Surrogate-model predictions

{"formula": "hexagonal MgB2 (10-10)/scheelite ZrGeO4 (112) interface", "xc": "surrogate r2SCAN+rVV10", "remark": "this method failed a lab check: work of separation", "ideal work of separation (W_sep) [J/m^2]": 2.8}